Estimated by a model fitted to DFT

With surrogate r2SCAN, we obtain for Si diffusing interstitially in diamond-cubic germanium (space group Fd$\bar{3}$m) (charge state +2) a migration barrier of 1.18 eV.
Calculations on Mn diffusing interstitially in rhombohedral yttrium oxyfluoride (space group R$\bar{3}$m) (charge state +1) with ML-estimated r2SCAN yield a migration barrier of 1.33 eV.
Calculations on vacancy-assisted diffusion of substitutional Mn on Cd sites in zinc-blende cadmium telluride (space group F$\bar{4}$3m) (charge state -2) with ML-estimated HSE06 yield a migration barrier of 1.22 eV.
Calculations on Te diffusing interstitially in monoclinic hafnium oxide (space group P2$_1$/c) (charge state +2) with surrogate HSE06 yield a migration barrier of 2.66 eV.
Calculations on Nb diffusing interstitially in wurtzite zinc oxide (space group P6$_3$mc) (charge state +1) with ML-predicted r2SCAN yield a migration barrier of 1.08 eV.
With ML-r2SCAN, we obtain for Mn migration by the interstitial mechanism in ZrO2 (space group P21/c) (monoclinic, charge +4) a migration barrier of 2.49 eV.
Calculations on Ga migration by the interstitial mechanism in ZnTe (space group F-43m) (zinc-blende, charge +1) with ML-predicted HSE06 yield a migration barrier of 1 eV.
Calculations on vacancy-assisted diffusion of substitutional Sc on Be sites in wurtzite beryllium oxide (space group P6$_3$mc) (charge state -1) with ML-predicted r2SCAN yield a migration barrier of 2.79 eV.
With ML-predicted r2SCAN, we obtain for Ta migration by the interstitial mechanism in ZrSiO4 (space group I41/amd) (zircon-type, charge +5) a migration barrier of 1.05 eV.
Calculations on Mn diffusing interstitially in α-quartz germanium dioxide (space group P3$_1$21) (charge state +4) with ML-predicted r2SCAN yield a migration barrier of 0.76 eV.
Calculations on Zn migration by the interstitial mechanism in SiGe (space group F-43m) (ordered zinc-blende, charge +1) with surrogate r2SCAN yield a migration barrier of 0.46 eV.
Calculations on Ca migration by the vacancy mechanism in BAs (space group F-43m) (zinc-blende, on B's site, paired with a vacancy of B, charge 0) with ML-predicted r2SCAN yield a migration barrier of 3.83 eV.